ML-DFT-r2SCAN gives Nb₂O₅–Sc₂O₃–ZrO₂ glass (63.6 mol% Nb₂O₅, 23.4 mol% Sc₂O₃, 13.1 mol% ZrO₂) (remark: a learned potential made the glass) a static dielectric constant of 22.8.
ML-HSE06 + spin-orbit coupling gives InP/Ge on AlSb(110) (remark: this method failed a lab check) an electron barrier from the first layer into the second of -0.45 eV.
ML-HSE06 + spin-orbit coupling gives the junction between InGaAs (In content 87.5%) and AlAsSb (Sb content 56.25%) grown on In₀.₇₅Al₀.₂₅As(001) (remark: this method failed a lab check) a hole barrier from the first layer into the second of 0.04 eV.
ML-r2SCAN+rVV10 predicts that the Fd3̄m YRh₂(111)/P6₃/mmc Zr₂N₂S(101̄0) interface (remark: this method failed a lab check) has a work of separation of 2.21 J/m².
ML-DFT-r2SCAN predicts that La₂O₅Pt₂ in P4₂/m (remark: without LO-TO splitting) has a top optical phonon of 597 cm-1.
ML-DFT-r2SCAN gives a (100)-oriented surface of O₃TiZn in I4/mcm an ionization energy of 6.97 eV.
ML-DFT-r2SCAN gives Cr₈O₂₄Sn₇ in Pmna a bulk modulus of 174 GPa.
ML-r2SCAN with HSE06 band edges gives Ga on Ge's site in Rb3AgGe4 in Pmmn (in the growth that favours it most) (remark: further charges may be stable) a formation energy with Fermi level in mid gap of 0.55 eV.
ML-r2SCAN with HSE06's shift predicts that amorphous P69Co22Ta9 oxide (remark: a learned potential made the glass; this method failed a lab check) has a predicted Tauc gap of 4.84 eV.
ML-DFT-r2SCAN predicts that largely disordered CrHf deposited on amorphous Al₂O₃ (remark: a learned potential made the glass) has a unrelaxed work of separation of 4.17 J/m².
ML-DFT-r2SCAN gives O₄ThZr in P2/c a predicted band gap of 4.82 eV.
ML-r2SCAN+rVV10 gives Cs₂O₆P₂Sn in I4/mmm a predicted band gap of 2.52 eV.